A fitted model's guesses for possibly hypothetical materials (not simulated directly):

[ML-r2SCAN+rVV10] glassy GaGePS (atomic ratio Ga:Ge:P:S = 7:47:12:34) (remark: a learned potential made the glass): formation energy = -0.1 eV/atom
[ML-r2SCAN meta-GGA] amorphous Co85B13Zn2 (remark: a learned potential made the glass): formation energy = 0.1 eV/atom
[ML-r2SCAN+rVV10] glassy AsSbTe (atomic ratio As:Sb:Te = 12:9:79) (remark: a learned potential made the glass): formation energy = 0.1 eV/atom
[ML-r2SCAN+rVV10] glassy TiWSbS (atomic ratio Ti:W:Sb:S = 25:20:25:30) (remark: a learned potential made the glass): formation energy = -0.5 eV/atom